Estimated by a model fitted to DFT

Within ML-r²SCAN+rVV10, Fm-3m TaC (100)/P4/mmm BaNb4O6 (001) is found to have an interface separation energy of 1.17 J/m2. Im-3m Cr (100)/Im-3m K (100) was studied in ML-r²SCAN+rVV10, where its interface separation energy equals 0.63 J/m2. Fd-3m HfMo2 (100)/P63/mmc Mg (0001) was studied in ML-r²SCAN+rVV10, where its interface separation energy equals 2.71 J/m2. a Tl (0001)/Co-terminated FeSi-type CoSi (111) stack was studied in ML-r²SCAN+rVV10 (remark: this method has passed no lab check, and failed one on pairs that react), where its work of interfacial separation per unit area equals 1.52 J/m2. P6/mmm La10Si8O3 (10-10)/P63/mmc Cr2AlC (0001) was studied in ML-r²SCAN+rVV10, where its interface separation energy equals 3.1 J/m2. Within ML-r²SCAN+rVV10, a Pb (111)/rock salt-type CaO (001) stack (remark: this method failed a lab check: a work of adhesion's change between two substrates) is found to have a work of interfacial separation per unit area of 0.48 J/m2. R-3m HgIn (10-14)/R-3m CaGa2As2 (10-14) was studied in ML-r²SCAN+rVV10 (remark: this method failed a lab check: work of separation), where its interface separation energy equals 0.85 J/m2. Within ML-r²SCAN+rVV10, Cmcm ZrGe2 (010)/P63/mmc Ti3SiC2 (0001) is found to have an interface separation energy of 4.84 J/m2.